Estimates for ideal, clean interfaces

Crystal & Method & Remark & Interfacial work of separation [J m-2] \\
\hline
fluorite-type PtIn2 (110) with a MAX-phase V2GaC (10-10) overlayer & ML-predicted r2SCAN+rVV10 & - & 1.59 \\
CuZn (110)/Si-ended W5Si3 (110) interface & ML-predicted r2SCAN+rVV10 & this method has passed no lab check, and failed one on pairs that react & 2.53 \\
orthorhombic Rh2O3 (001) with an orthorhombic Mo2C (010) overlayer & ML-predicted r2SCAN+rVV10 & this method failed a lab check: work of separation & 3.97 \\
Pb (001)/AlN (11−20) interface & ML-predicted r2SCAN+rVV10 & this method failed its lab check & 0.68 \\
orthorhombic Ru4Si3 (001) with a cubic LaS (100) overlayer & ML-predicted r2SCAN+rVV10 & - & 2.45 \\
orthorhombic CuSbS2 (001) with an orthorhombic FeSe2 (101) overlayer & ML-predicted r2SCAN+rVV10 & - & 0.42 \\
hexagonal Zr (10-10) with a hexagonal Tc (0001) overlayer & ML-predicted r2SCAN+rVV10 & - & 4.43 \\
cubic CdS (110) with a CsCl-type SmRh (110) overlayer & ML-predicted r2SCAN+rVV10 & this method failed a lab check: work of separation & 1.74 \\
I41/amd BaCu2O2(001) on Fm-3m NaBr(100) & ML-predicted r2SCAN+rVV10 & - & 0.73 \\
cubic InP (100) with an orthorhombic PtGeSe (010) overlayer & ML-predicted r2SCAN+rVV10 & - & 0.84 \\
orthorhombic RuB2 (110) with a trigonal Ta2C (01-11) overlayer & ML-predicted r2SCAN+rVV10 & - & 4.36 \\
cubic BaMoO3 (111) with a hexagonal WC (10-10) overlayer & ML-predicted r2SCAN+rVV10 & - & 3.77 \\
perovskite KMgH3 (110) with a cubic YSe (100) overlayer & ML-predicted r2SCAN+rVV10 & this method failed a lab check: work of separation & 0.94 \\
P-62m Pd2Si(11-21) on Pm-3m LiTl(111) & ML-predicted r2SCAN+rVV10 & - & 1.77 \\
hexagonal Zn (0001) with a β-Mn-type Mo3Al2C (110) overlayer & ML-predicted r2SCAN+rVV10 & - & 2.7 \\
cubic Ar (110) with a tetragonal MoO2 (100) overlayer & ML-predicted r2SCAN+rVV10 & this method failed a lab check: work of separation & 0.17 \\
anti-ThCr2Si2-type Gd2BiO2 (103) with a rhombohedral Bi (0001) overlayer & ML-predicted r2SCAN+rVV10 & - & 0.57 \\
CsCl-type ThTe (110) with a tetragonal Zr3Te (100) overlayer & ML-predicted r2SCAN+rVV10 & - & 2.02 \\
fcc Cu (111) with an orthorhombic VB (001) overlayer & ML-predicted r2SCAN+rVV10 & - & 3.72 \\
B2 YAg (110) with a tetragonal Mo5Ge3 (110) overlayer & ML-predicted r2SCAN+rVV10 & - & 2.72 \\
I4/mcm Nb5Si3(101) on P6/mmm SrAg5(11-21) & ML-predicted r2SCAN+rVV10 & - & 2.69 \\
layered antiperovskite Na4OI2 (001) with a cubic CaS (100) overlayer & ML-predicted r2SCAN+rVV10 & - & 0.23 \\
orthorhombic PdS2 (001) with a fcc Ag (111) overlayer & ML-predicted r2SCAN+rVV10 & this method failed a lab check: work of separation & 0.9 \\
cubic CoSi (110) with a hexagonal Tc (10-10) overlayer & ML-predicted r2SCAN+rVV10 & - & 4.27 \\
c-BN (100) with a hexagonal MgB2 (10-10) overlayer & ML-predicted r2SCAN+rVV10 & this method failed a lab check: work of separation & 4.17 \\
TaN (10-10) [P-6m2] with a fcc Rh (100) overlayer & ML-predicted r2SCAN+rVV10 & - & 3.15 \\
Pm-3m Ni3Si(100) on F-43m BAs(100) & ML-predicted r2SCAN+rVV10 & this method failed a lab check: work of separation & 4.03 \\
Fm-3m BaS(100) on Pnma YF3(010) & ML-predicted r2SCAN+rVV10 & - & 0.38 \\
hexagonal Ru7B3 (10-10) with a tetragonal MoSi2 (110) overlayer & ML-predicted r2SCAN+rVV10 & - & 4.89 \\
Co(0001) on MgF2(100) (rutile structure) & ML-predicted r2SCAN+rVV10 & this method failed a lab check: a work of adhesion's change between two substrates & 0.37 \\
tetragonal YPO4 (100) with a cubic Tl2PtCl6 (111) overlayer & ML-predicted r2SCAN+rVV10 & - & 0.55 \\
monoclinic NbTe2 (20-1) with a WC-type ZrTe (10-11) overlayer & ML-predicted r2SCAN+rVV10 & - & 1.4 \\